Estimates for ideal, clean interfaces

[estimated r2SCAN+rVV10] α-MoGe₂(100)/tetragonal Th₂N₂Te(101) interface (remark: this method failed a lab check: work of separation): work of interfacial separation = 1.2 J/m^2
[estimated r2SCAN+rVV10] tetragonal Mo₅Si₃(100)/orthorhombic ScSi(001) interface: work of interfacial separation = 3.1 J/m^2
[estimated r2SCAN+rVV10] tetragonal TaO₂(101)/tetragonal Sr₄As₂O(101) interface (remark: this method failed a lab check: work of separation): work of interfacial separation = 1.4 J/m^2
[estimated r2SCAN+rVV10] delafossite PtCoO₂(011̄2)/A15 Nb₃Au(111) interface: work of interfacial separation = 3.6 J/m^2